Formula	Symmetry	Functional	Mean electron effective mass [electron masses]
BiW2S4Cl2F	P21/c	ML-r2SCAN meta-GGA	0.83
AlF6LiPd	P-31c	ML-r2SCAN meta-GGA	40
C12H8Ca2O6	P2_1/c	ML-r2SCAN+rVV10	5.1
Mn2O14P2Sr2Zn3	P2_1/c	ML-r2SCAN meta-GGA	6.4
In2S4Te	I4/m	ML-r2SCAN meta-GGA	0.33
YF3	Immm	ML-r2SCAN meta-GGA	1.11
H2InNO5	P2_1	ML-r2SCAN+rVV10	3.9
Br2Cu2Mg3O4	I4/mmm	ML-r2SCAN+rVV10	1.42
Rb2PbCdBr4Cl2	P21/c	ML-r2SCAN+rVV10	0.55
SrCa3Se4	Cmmm	ML-r2SCAN meta-GGA	0.40
Ca4Mn3Be2As2O15	P21/m	ML-r2SCAN+U	0.69
AuCsTe3U	Cmcm	ML-r2SCAN+rVV10	3.4
Li2N4NpPa	I-4m2	ML-r2SCAN meta-GGA	5.6
Ca3SnSe4	P4/mmm	ML-r2SCAN meta-GGA	0.153
GaNi2SbZr2	Pm	ML-r2SCAN meta-GGA	0.67
AsCa6I6N	P2_1/m	ML-r2SCAN+rVV10	0.68
Bi2Ca2O7	Pnma	ML-r2SCAN meta-GGA	0.37
AlBe2NO2	P-3m1	ML-r2SCAN+rVV10, without spin-orbit coupling, over all directions	0.52
holmium(III) arsenate (HoAsO4)	I4_1/amd	ML-r2SCAN meta-GGA	0.47
BiCaF6K	Cmcm	ML-r2SCAN meta-GGA	1.43
Ca8I8Br7Cl	Cc	ML-r2SCAN+rVV10	1.11
Co4O9TeTi	P6_3/mmc	ML-r2SCAN meta-GGA	1.90
O6SbScTi	P2_1	ML-r2SCAN+rVV10	1.50
GeK2Te4U	P2/m	ML-r2SCAN+rVV10	6.0